Estimated by a model fitted to DFT

[ML-predicted HSE06] monoclinic ZrO2, single Mo atom replacing Zr directly beside the Zn-on-Zr substitution: binding energy (positive if they attract) (Fermi level at the host's own trapped hole's level) = -0.05 eV